Neural-network predictions for materials that may not exist

We ran ML-r2SCAN+U on a neutral O vacancy (V_O) in NaBaAgSiO4 (I-4, #82) (at the O-rich extreme) and found that its energy of formation is 4.85 eV.
We ran ML-r2SCAN+rVV10 with HSE06 band edges on MoS2 monolayer on a PtTe electrode (remark: this method failed a lab check) and found that its n-type barrier height is 0.74 eV.
We ran ML-r2SCAN meta-GGA on the ZnGa2SnAs4 (102) surface (I-42m, #121) and found that its ionisation energy is 5.10 eV.
When the TaWAs2 (11-21) surface (P-6m2, #187) is calculated with ML-r2SCAN meta-GGA, the work function φ is 4.37 eV.
When BaPtIn2Ga (I4mm) is calculated with ML-r2SCAN meta-GGA, the predicted energy band gap is 0.00 eV.
We ran ML-r2SCAN+rVV10 with HSE06 band edges on Pt(001) on top of SrMoO4(112) and found that its n-type barrier height is 1.82 eV.
We ran ML-r2SCAN meta-GGA on MnIr6Ga5 (Immm, #71) and found that its free-carrier plasma frequency is 3.98 eV.
We ran ML-HSE06 hybrid DFT on Cu2MgV2O8 (P21/c, #14) and found that its optical permittivity ε_opt is 4.05.
We ran ML-r2SCAN+rVV10 on a-Te-Se-Sb (28 at.% Se and 16 at.% Sb, balance Te) (remark: a learned potential made the glass) and found that its E is 19.3 GPa.
We ran an ML model of the study of adsorption in HSE06+D4 (starting from r2SCAN's structures) on the (01-1) surface of Co2Cu3Mo3Au21 (P-1) and found that its NH3 adsorption energy (HSE06+D4) is -1.17 eV.
We ran ML-HSE06 hybrid DFT on an Al substitutional on Ca (Al_Ca) in Ca2Mo3O8 (P63mc, #186) (remark: further charges may be stable) and found that its acceptor ionization energy (0/-) is 2.78 eV.
When the In3AsS2 (010) surface (Immm, #71) is calculated with ML-RPBE, the E_ads of OH (RPBE) is 0.45 eV.
When CaPd4In6 (Pnnm, #58) is calculated with ML-r2SCAN meta-GGA, the free-carrier plasma frequency is 4.60 eV.
We ran ML-r2SCAN meta-GGA on the Ca3Ge5 (10-11) surface (P-62m, #189) and found that its E_surf is 0.69 J/m².
We ran ML-r2SCAN meta-GGA on Sc3Si5 on GaN(0001) and found that its specific interfacial energy is -0.23 J/m².
When SrGe6N8 (Imm2, #44) (at T = 300 K) is calculated with ML-r2SCAN meta-GGA, the phonon thermal conductivity of the isotopically pure crystal is 5.7 W/(m·K).